Estimates, from a fitted model

# ML-estimated Debye characteristic temperature [kelvin]; ML-estimated melting point [kelvin]
Pt3Ni is 284 1765
SrI (strontium monoiodide) is 144 1171
TaMnNb is 328 2089
Rh2NiPb is 234 1418
CuIr2Te3.9S0.1 is 160 1232
NbAsRu is 361 1962
Sr0.4Ca1.6MgPtO6 is 464 1787
Rb2TeH6O10 is 242 546
PdGa2Gd is 271 1408
AgGe2P3 is 344 1014
O4RhBa2 is 349 1663
Tl3V0.59Nb0.41Se4 is 126 881
CaAu4Sb12 (Im-3) is 181 830
MnEuSi3 is 389 1454
Cu3O12Ru4Sr is 495 1524
Ce0.09Nd0.91CrGe3 is 269 1349
Co2TaB2 is 516 2050
PtSr3CaO6 (R-3c) is 399 2098
As2In2K is 211 1094
HgSrS2 is 199 1222
Ni4Ca3Ge4 is 337 1311
S0.04Ta0.96 is 258 2698
MgVTiNbCu is 343 1240
BiS4O8 is 244 606